crystal & space group & system & theory & remark & result \\
\hline
Fm-3m Pt(100)/R3m MoS$_{2}$(0001) interface & - & - & ML-r2SCAN+rVV10 & this method failed a lab check & work of separation 1.47 J/m² \\
amorphous Ta36Hf30Ti21Zr13 oxide & - & - & ML-r2SCAN+rVV10 & a learned potential made the glass & density 7.27 g/cm³ \\
CoTeO3 & Pnma & (001) surface & ML-r2SCAN+U+rVV10 & - & surface energy 0.50 J/m2 \\
cubic Ir1 P1 S1 & P2$_{1}$3 & - & ML-r²SCAN & - & electronic permittivity 13.0 \\